Output of a DFT surrogate for real and hypothetical materials.

Calculations on NaPrS2 (space group P4/mmm) with ML-r²SCAN+rVV10 and r²SCAN yield a polaron binding energy E_pol (electron) of 66 meV.

Calculations on MoWPbO₈ (space group P3m1) with ML-r²SCAN+rVV10 and r²SCAN yield a polaron binding energy E_pol (electron) of 157 meV.

With ML-r²SCAN, we obtain for Ca₄N₂S (space group Cmcm) a polaron binding energy E_pol (electron) of 72 meV.

With ML-r²SCAN, we obtain for Li₂(BH₄)(CH₂) (space group R3̄) a polaron binding energy E_pol (electron) of 207 meV.

Calculations on Sr₃Si₂S₇ (space group Ima2) with ML-r²SCAN yield a polaron binding energy E_pol (electron) of 113 meV.

Calculations on ZnSb₂ (space group Pna2₁) with ML-r²SCAN yield a polaron binding energy E_pol (electron) of 0 meV.

Calculations on Ho₄B₆O₁₅ (space group C2/c) with ML-r²SCAN yield a polaron binding energy E_pol (electron) of 306 meV.

With ML-r²SCAN+rVV10 and r²SCAN, we obtain for Y₂ZnTeS₃ (space group P1) a polaron binding energy E_pol (electron) of 42 meV.